# Surrogate-model predictions for possibly hypothetical materials

[ML-r2SCAN+rVV10] melt-quenched amorphous In0.4Zn0.31Ga0.29Ox (remark: a learned potential made the glass): Young's modulus = 104 GPa